Values estimated by a neural network for possibly hypothetical materials

ML-r2SCAN+rVV10 predicts that non-crystalline 50.6ZnO–37.1HfO₂–12.4In₂O₃ (mol%) (remark: a learned potential made the glass) has a formation energy of -2.4 eV/atom.
ML-r2SCAN gives a-Ni₅₈P₂₉Co₁₃ (remark: a learned potential made the glass) a formation energy of -0.3 eV/atom.
ML-r2SCAN+rVV10 predicts that non-crystalline Si₀.₅₆In₀.₄₄O₀.₇₆₄N₀.₆₇₇ (remark: a learned potential made the glass) has a formation energy of -1.6 eV/atom.
ML-r2SCAN+rVV10 gives non-crystalline 64.9HfO₂–31.1Nb₂O₅–4.1Ta₂O₅ (mol%) (remark: a learned potential made the glass) a formation energy of -3.3 eV/atom.